β-Al0.25In0.5Ga1.25O3/β-Al1.5Ga0.5O3 on a (−201) β-Al0.25Ga1.75O3 substrate by an ML model of a dielectric-dependent hybrid + spin-orbit coupling (remark: this method failed a lab check) => VBM of β-Al0.25In0.5Ga1.25O3 relative to β-Al1.5Ga0.5O3 0.76 eV
orthorhombic CaMg4Si3Rh4 (space group F222) by ML-r²SCAN => B0 109 GPa
Ba0.5Sr0.5TiO3/PbSnO3 on a (001) PbSnO3 substrate by an ML model of a dielectric-dependent hybrid + spin-orbit coupling (remark: this method failed a lab check) => VBM of Ba0.5Sr0.5TiO3 relative to PbSnO3 -0.20 eV
amorphous Ta86Ni14 oxynitride with 46% N by ML-r²SCAN+rVV10 (remark: a learned potential made the glass) => material density 8.72 g/cm^3
monoclinic Sc2S3 (space group C2/m), point defect Gd_Sc, in the growth that favours it most by ML-r²SCAN with HSE06 band edges (remark: further charges may be stable) => formation energy (EF = Eg/2) 0.15 eV
orthorhombic DyHoIn2O6 (space group Pmc21) by ML-HSE06 (remark: 4f levels left out) => predicted energy band gap 4.17 eV
Al2SiO5(101) (andalusite structure) with a Pt(111) overlayer by ML-r²SCAN+rVV10 with HSE06 band edges => Schottky barrier height for electrons 3.68 eV
Se5Zn (space group P-62m) by ML-r²SCAN => B0 30.2 GPa
Ba3MoO6 (space group R-3) by ML-r²SCAN (remark: without LO-TO splitting) => highest phonon wavenumber at q = 0 (without LO–TO splitting) 738 cm⁻¹
Sr3MoCr2Be12 (space group C2/m) by ML-r²SCAN => shear modulus G 44.9 GPa
orthorhombic La2WO6 (space group Pnma) by ML-PBEsol+U => optical permittivity ε_opt 4.87
Ti2AlN contact on GaN(0001) by ML-r²SCAN with HSE06 band edges (remark: this method failed a lab check) => Schottky barrier height for electrons 0.78 eV